Estimates, from a fitted model

# ML-estimated hardness [GPa]; ML-estimated thermal conductivity [W/(cm K)]; ML-estimated mean atomic volume [Å³]; ML-estimated characteristic Debye temperature [kelvins]
CNbCoMoW (#229) 10 0.194 12.96 406
V₀.₁Al₁.₉O₃ 19 0.111 9.04 898
ZrTeO 4.0 0.0467 20.5 253
RhGd₇ 1.1 0.0273 30.6 167
SiNbFeAs (Im-3m) 8 0.093 14.36 443
SnZr₂N 3.9 0.245 17.10 357
AgCeEuS3 1.9 0.0112 23.6 242
LiBrO₃ 2.6 0.0143 13.27 322
PdGdSi (#129) 5.5 0.090 19.11 264
YbRb₃H₆O₆ 2.6 0.0213 13.45 277
AlGe 4.1 0.103 20.3 349
MnAs₀.₉₇P₀.₀₃ (#194) 2.8 0.083 17.00 291
GdSi₀.₄₄₄Ir₀.₇₅Rh₂.₂₅ 6.1 0.129 16.26 266
Bi₂Mg₂Gd 2.2 0.0438 29.8 207
Ca₂ScO₃FeP 6.8 0.0288 14.13 446
Ni₂Fe 1.5 1.31 11.31 451
N4AlC3 8 0.163 12.20 578
Ta₀.₉₃Re₀.₀₇ 3.1 0.328 17.82 271
SrSmCuSe3 2.2 0.0121 24.8 226
Ti₀.₂₆Hf₀.₃₇Ce₀.₃₇Co₀.₉₅Ru₀.₀₅Sn (#216) 6.8 0.0225 18.86 310
V₅SnGa₂ 6.6 0.0496 15.06 388
Hf₀.₁Ta₀.₉C₀.₉₄ 21 0.356 11.20 586
Rh₀.₉Mo₀.₁ 2.9 0.57 13.86 457
Ti₀.₅₈Fe₀.₄₂ 8 0.115 14.02 458
VSO 5.1 0.0380 14.07 399
MnRu2Ge2 6.4 0.068 14.47 335
SrLiGe2 3.5 0.058 23.0 293
Ru₃YB 8.0 0.178 14.41 362
Sr3Ca2Cd3Ge4 2.9 0.0109 26.5 254
Ti0.46W0.54C 29 0.334 10.16 673
CeCuF₆ 3.1 0.0173 14.14 258
Ga4MoFe2 (Immm) 5.9 0.0459 14.08 365